# Surrogate-model predictions (not calculations)

Cd3HgTeAs14Se3 in P42/mnm by ML-r²SCANh -> estimated band gap 1.44 eV
LaPr4Ga in P4/mmm, (001) surface by ML-DFT-r2SCAN -> WF 2.98 eV
RhFe3 on amorphous HfO2 by ML-DFT-r2SCAN (remark: a learned potential made the glass; this method failed a lab check) -> WF_eff 4.31 eV
silver containing dissolved chromium at 900 kelvin by ML-DFT-r2SCAN -> GB segregation free energy -0.03 eV